At the ML-r2SCAN level, a dilute Ti impurity in aluminium (P6_3/mmc) shows a dissolution energy from the elemental solute of -1.07 eV.

At the ML-r2SCAN+U and HSE06 level, Mn4Ta2O9 (P-3c1) shows an electronic dielectric constant of 4.25.

According to ML-HSE06, C8H10ClN3O2 (P-1) has an estimated energy band gap of 3.71 eV.

According to ML-HSE06, MgO6RuY2 (P2_1/c) has an electronic dielectric constant of 4.57.